# Neural-network predictions for possibly hypothetical materials (not first-principles results)

ML-DFT (r2SCAN) predicts that a neutral vacant As site in HfCo4As4 (space group No. 160) (As-rich) has a formation energy E_f of 2.28 eV.
ML-DFT (r2SCAN) gives a crystalline Mo3TiC4/a-ZrO2 gate stack (remark: a learned potential made the glass; this method failed a lab check) a gate electrode EWF of 4.24 eV.
ML-DFT (r2SCAN) gives CoLaSi (space group No. 14) a bulk elastic modulus of 82 GPa.
ML-DFT (r2SCAN) gives double perovskite TaYSr2O6 (at 300 K) a κ_lat without phonon-isotope scattering of 3.10 W m-1 K-1.
ML-DFT (r2SCAN) predicts that a-As22Ge23Se13Te42 (remark: a learned potential made the glass) has a static relative permittivity of 18.8.
ML-hybrid DFT (HSE06) predicts that AgZn2BS4 (space group Pmn21) has a predicted energy band gap of 3.43 eV.
ML-DFT (r2SCAN) predicts that Al2Dy (space group No. 141) has a bulk elastic modulus of 78 GPa.
ML-hybrid DFT (HSE06) gives a vacant F site in K2CsSiF7 (space group No. 127) (remark: further charges may be stable) a (-1/0) level relative to the valence band maximum of 7.75 eV.